Estimated by a model fitted to DFT

With ML-predicted r2SCAN+rVV10, we obtain for Immm K$_{2}$PtS$_{2}$(011)/F$\bar{4}$3m BAs(110) a work of separation of 0.33 J/m². With ML-predicted r2SCAN+rVV10, we obtain for Fm$\bar{3}$m Al(100)/I4/m Zr$_{5}$Te$_{4}$(100) a work of separation of 0.68 J/m². With ML-predicted r2SCAN+rVV10, we obtain for Fm$\bar{3}$m LuS(100)/I4/mmm Ba$_{4}$As$_{2}$O(001) (remark: this method failed a lab check: work of separation) a work of separation of 0.66 J/m². With ML-predicted r2SCAN+rVV10, we obtain for P4$_{2}$/ncm AuBr(001)/P4mm BaTiO$_{3}$(100) a work of separation of 0.49 J/m². With ML-predicted r2SCAN+rVV10, we obtain for C2/m CuAl(001)/R$\bar{3}$m Sb(0001) a work of separation of 1.18 J/m². With ML-predicted r2SCAN+rVV10, we obtain for Cmcm ZrGe$_{2}$(001)/Fm$\bar{3}$m PtSn$_{2}$(110) a work of separation of 1.47 J/m². With ML-predicted r2SCAN+rVV10, we obtain for Fm-3m Rh(111) on P-3m1 SrZn2As2(0001) (remark: this method failed a lab check: work of separation) a work of separation of 2.45 J/m². With ML-predicted r2SCAN+rVV10, we obtain for I4/mcm Zr$_{2}$Si(001)/R3m NiS(02$\bar{2}$1) a work of separation of 4.21 J/m². With ML-predicted r2SCAN+rVV10, we obtain for Pnnm CrB$_{4}$(100)/R3m MoS$_{2}$(0001) (remark: this method failed a lab check: work of separation) a work of separation of 1.84 J/m². With ML-predicted r2SCAN+rVV10, we obtain for P6$_{3}$/mmc Ti$_{2}$GaN(0001)/Immm Nb$_{3}$B$_{4}$(001) a work of separation of 4.34 J/m². With ML-predicted r2SCAN+rVV10, we obtain for Pnma SrRuO$_{3}$(010)/Cm InGa$_{3}$N$_{4}$(010) [wurtzite (11-20)] (remark: this method failed a lab check: work of separation) a work of separation of 2.78 J/m². Calculations on I4/m Ti5Te4(110) on Cmcm ScGe2(001) with ML-predicted r2SCAN+rVV10 yield a work of separation of 1.36 J/m². Calculations on P4/mbm YB$_{4}$(110)/Pm$\bar{3}$m ThRh$_{3}$(100) with ML-predicted r2SCAN+rVV10 yield a work of separation of 4.8 J/m². With ML-predicted r2SCAN+rVV10, we obtain for Fm-3m Pd(100) on R-3 CaPdF6(11-20) (remark: this method failed a lab check: work of separation) a work of separation of 1.18 J/m². With ML-predicted r2SCAN+rVV10, we obtain for P6$_{3}$/mmc Mg(0001)/P2$_{1}$/c Co$_{2}$Al$_{9}$(101) a work of separation of 2.06 J/m². Calculations on P63/mmc VP(10-10) on P-62m Pd2Ge(10-10) with ML-predicted r2SCAN+rVV10 yield a work of separation of 2.49 J/m².